Estimates for ideal, clean interfaces

compound  functional  remark  work of separation (WoS) [J/m^2]
CsCuO(110) covered by V3Ge(111)  ML-predicted r2SCAN+rVV10  this method failed a lab check: work of separation  0.62